{"compound": "glassy Al0.53Sr0.47O1.265", "method": "ML-r2SCAN+rVV10", "remark": "a learned potential made the glass", "formation energy [eV/atom]": -3.25}
{"compound": "glassy LaBOxNy (La:B = 80:20, O:N = 86:14)", "method": "ML-r2SCAN+rVV10", "remark": "a learned potential made the glass", "formation energy [eV/atom]": -3.21}
{"compound": "melt-quenched amorphous Zr0.7Nb0.19Hf0.11", "method": "ML-r2SCAN", "remark": "a learned potential made the glass", "formation energy [eV/atom]": 0.15}
{"compound": "glassy La0.49Ti0.27Mg0.15Hf0.09O1.605", "method": "ML-r2SCAN+rVV10", "remark": "a learned potential made the glass", "formation energy [eV/atom]": -3.57}